{"formula": "KRhSiS4", "sg": "Imma, orthorhombic", "xc": "ML-r²SCAN", "Poisson ratio": 0.271}
{"formula": "Ta3Ga5", "sg": "Cmmm", "xc": "ML-r²SCAN", "Poisson ratio": 0.304}